Task: estimate the ML-r²SCAN+U shifted to the HSE06 gap result for Co2Fe2Mn2Ca3F18 (space group P1, no. 1).
Answer: birefringence at a wavelength of 589 nm 0.0177

Q: What does ML-r²SCAN+rVV10 shifted to the HSE06 gap give for Ca5Se4S (space group Immm, no. 71)?
A: The birefringence at a wavelength of 589 nm is 0.0015.

Task: estimate the ML-r²SCAN+rVV10 shifted to the HSE06 gap result for Sn2In2SmCs3As2S13 (space group I-4m2, no. 119).
Answer: birefringence at a wavelength of 589 nm 0.122

Q: What does ML-r²SCAN+rVV10 shifted to the HSE06 gap give for cesium lithium antimonide (Cs2Li7Sb3) (space group R3m, no. 160)?
A: The birefringence at a wavelength of 589 nm is 0.218.